# Values estimated by a neural network for known or invented materials

At the ML model of the study of adsorption in HSE06+D4 (starting from r²SCAN's structures) level, the (10-1) face of Cd3Se2 (P21/m, no. 11) shows an adsorption energy of hydrogen from HSE06 with the D4 dispersion correction of 0.91 eV.
At the ML-r²SCAN+rVV10 level, C11H17F3O4 (P21) shows an electron effective mass m* of 6.8 m0.
According to ML-r²SCAN, the (111) face of Nb4Cr3Sb (Pmmm, no. 47) has a vacuum work function of 3.90 eV.
According to ML-r²SCAN, Sr2AlZn3Ga (C2/m, no. 12) has a predicted E_gap of 0.00 eV.
At the ML-HSE06 level, Ta2Zn7PbSe6O38 (P-1) shows an ε(0) of 9.9.
At the ML-r²SCAN+rVV10 level, the (231) face of NaPb4Te5 (I4/m, no. 87) shows a vacuum work function of 4.94 eV.
According to ML-r²SCAN+rVV10 with HSE06 band edges, monolayer HfSe2 on TiN(110) (remark: this method failed a lab check) has an n-type barrier height of 0.14 eV.
At the ML-r²SCAN level, Ta2Mn5V15Cr3 (R-3m, no. 166) shows an incompressibility of 151 GPa.
At the ML-r²SCAN+rVV10 level, Zr(0001) on HfGeO4(112) (scheelite structure) (remark: this method failed a lab check) shows an ideal work of separation (W_sep) of 3.40 J m-2.
At the ML-r²SCAN+rVV10 level, Na2Cr2TiS6 (C2/m, no. 12) shows a formation enthalpy of -1.34 eV atom⁻¹.
According to ML-r²SCAN+rVV10, amorphous Si70N18H12 at 2.583 g/cm³ (remark: a learned potential made the glass) has a Young's modulus (Y) of 137 GPa.
At the ML model of a learned potential level, a-Si-Ta-Al-O-N (cation ratio Si:Ta:Al = 72:17:11, N/(N+O) = 0.19) shows a mass density of 3.39 g cm⁻³.
According to ML-r²SCANh, ZnAl4As4Te (Cmcm, no. 63) has an ion-clamped dielectric constant of 7.94.
According to ML-r²SCAN, amorphous Al2O3–SrO–SiO2 (24.2 mol% Al2O3, 43.5 mol% SrO, 32.3 mol% SiO2) (remark: a learned potential made the glass) has an E_form of -3.18 eV atom⁻¹.
At the ML-r²SCAN level, CsNdTe2 (P63/mmc, no. 194) shows a G-modulus of 15.7 GPa.
At the ML-r²SCAN level, Pr2B5 (P21/c, no. 14) shows an incompressibility of 115 GPa.
According to ML-HSE06+SOC, the junction between Ga0.3125Al0.6875As and ZnSe, pseudomorphic on GaAs(001) (remark: this method failed a lab check) has an Ev(Al0.6875Ga0.3125As) - Ev(ZnSe) of 0.61 eV.
According to ML-r²SCAN+U, the (221) face of Li3TaO4 (trilithium tantalate) (C2/m, no. 12) has a VBM depth below vacuum of 6.35 eV.
According to ML-HSE06+SOC, the junction between ZnTe and Cd0.75Mg0.25Se0.9375Te0.0625, pseudomorphic on InP(001) (remark: this method failed a lab check) has an Ev(ZnTe) - Ev(Cd0.75Mg0.25Se0.9375Te0.0625) of 0.95 eV.
According to ML-r²SCAN, the (010) face of BaSrAuAs (Cmcm, no. 63) has a specific surface energy of 0.43 J m-2.
According to ML-r²SCAN, the (0001) face of In3Rh4Hg (R-3m, no. 166) has a specific surface energy of 1.38 J m-2.
At the ML-r²SCAN+D3 level, amorphous Ge16Ga8Se76 (remark: a learned potential made the glass) shows an E_form of -0.17 eV atom⁻¹.
At the ML-HSE06 level, the (101) face of KRb4LiNb2S8 (Fddd, no. 70) (from the bulk band edges) shows a VBM depth below vacuum of 5.29 eV.
At the ML-DD-RSH-CAM level, As on Y's site in CsSr4YAs4 (Cc) (remark: further charges may be stable) shows a donor level (0/+1) above Ev of 0.76 eV.